Machine-learning estimates, not calculations

C at an interstitial site neighboring an Al vacancy in 2H-aluminium nitride was studied in ML-predicted HSE06 (remark: shallow levels aren't counted), where its (2-/3-) triple acceptor level above the valence band equals 4.52 eV.

Y on Zn's site next to interstitial Ni in wurtzite ZnO (P63mc) was studied in ML-estimated HSE06 (remark: shallow levels aren't counted), where its (2+/1+) double donor level above the valence band equals 1.67 eV.

Sc on Hf's site next to Y on Hf's site in HfZrO4 (Pc) (an ordered alloy) was studied in ML-HSE06 (remark: shallow levels aren't counted), where its (0/2-) transition level above the valence band equals 1.18 eV.

Ni at an interstitial site neighboring O substituting for Si in 4H-carborundum was studied in surrogate HSE06 (remark: shallow levels aren't counted), where its (2+/1+) double donor level above the valence band equals 0.63 eV.

Zn on Si's site next to interstitial O in alpha-quartz SiO2 (P3221) was studied in ML-HSE06 (remark: shallow levels aren't counted), where its (2-/4-) transition level above the valence band equals 5.66 eV.

Sc substituting for Ce neighboring Sc substituting for Ce in fluorite cerium(IV) oxide was studied in surrogate HSE06 (remark: shallow levels aren't counted), where its (0/2-) transition level above the valence band equals 1.19 eV.

Within estimated HSE06, H at an interstitial site neighboring La substituting for Al in theta-aluminium oxide (remark: shallow levels aren't counted) is found to have a (2+/1+) double donor level above the valence band of 0.11 eV.

Within surrogate HSE06, Cr at an interstitial site neighboring Cd substituting for Hf in monoclinic hafnium dioxide (remark: shallow levels aren't counted) is found to have a (3+/2+) triple donor level above the valence band of 0.12 eV.